Estimates for ideal, clean interfaces

At the surrogate r2SCAN+rVV10 level, D03-ordered Fe₃Al(100) deposited on cubic NdSe(100) shows a work of interfacial separation of 2.08 J/m².